Neural-network predictions for real and hypothetical materials (not first-principles results)

With ML-r2SCAN meta-GGA, we obtain for a (011̄5)-oriented surface of rhombohedral Ru₄WZrSc₂ (R3̄m) a surface formation energy of 2.5 J/m2.